Estimated by a model fitted to DFT

Crystal & Method & Remark & Work per unit area to separate the interface into two free surfaces [J/m2] \\
\hline
LaCuOS(102) [P4/nmm]/BaWO$_4$(001) [I4$_1$/a] interface & surrogate r2SCAN+rVV10 & - & 0.75 \\
ScPt$_3$(100) [Pm-3m]/WSe$_2$(0001) [P6$_3$/mmc] interface & surrogate r2SCAN+rVV10 & this method failed a lab check: work of separation & 1.22 \\
ZrRu(110) [Pm-3m]/NbGe$_2$(10-10) [P6$_2$22] interface & surrogate r2SCAN+rVV10 & - & 3.32 \\
ZrGe$_2$(010) [Cmcm]/NdPt$_2$(110) [Fd-3m] interface & surrogate r2SCAN+rVV10 & - & 3.28 \\